{"formula": "Y on AlGaN2(0001)", "xc": "ML-r²SCAN with HSE06 band edges", "remark": "this method failed a lab check", "p-type SBH [eV]": 2.96}
{"formula": "Y4NiTe4", "sg": "P-43m", "xc": "ML-r²SCAN", "energy of cohesion [eV/atom]": 4.69}
{"formula": "YMnO2(BO3)", "sg": "P1, triclinic", "xc": "ML-r²SCAN+U shifted to the HSE06 gap", "predicted optical absorption onset relative to Eg [eV]": 0.175}
{"formula": "Ba2HfReN5", "sg": "Pbcn, orthorhombic", "xc": "ML-r²SCAN", "hole density-of-states effective mass [m_e]": 4.3}
{"formula": "Sc4TiRu5", "sg": "P4/mmm", "xc": "ML-r²SCAN", "elastic tensor component C12 [GPa]": 99}
{"formula": "MnCo2Si3Ru2Au4", "sg": "Pmmn, orthorhombic", "xc": "ML-r²SCAN", "volume-normalized absorption cross section of a small nanosphere in water (400–700 nm) [μm²/μm³]": 14.7}
{"formula": "K(110) on MoN(10−10)", "xc": "ML-r²SCAN+rVV10", "remark": "this method failed a lab check", "wetting angle [degrees]": 0}
{"formula": "RaAg2SiTe2Se2", "sg": "Fmm2, orthorhombic", "xc": "ML-r²SCAN+rVV10", "predicted band gap volume deformation potential [eV]": 1.14}
{"formula": "Sr3In2P4", "sg": "C2/c, monoclinic", "xc": "ML-r²SCAN shifted to the HSE06 gap", "direct absorption edge (α = 10 μm⁻¹) [eV]": 2.59}
{"formula": "Sr2Mn2Tl5H7F10", "sg": "P21, monoclinic", "xc": "ML-HSE", "predicted direct band gap with SOC [eV]": 3.26}
{"formula": "Sr6VCu4O9", "sg": "P63mc, hexagonal", "xc": "ML-r²SCAN", "λ at the reflectance dip [nm]": 534}
{"formula": "Ti3PS3", "sg": "I4132", "xc": "ML-r²SCAN", "interband contribution to ε2 at 5 eV": 7.80}